# Properties predicted by machine learning for materials that may not exist

Calculations on an oxygen vacancy (V$_\text{O}$) in disodium peroxide (Na$_{2}$O$_{2}$) (No. 142) with ML-r2SCAN with HSE06 band edges (remark: further charges may be stable) yield a trap level E$_{t}$ − E$_{v}$ (−1/0) of 2.69 eV. Calculations on LaGeI (2L) with ML-r2SCAN+rVV10 (remark: this method failed a lab check) yield an interfacial work of separation of 0.230 J m-2.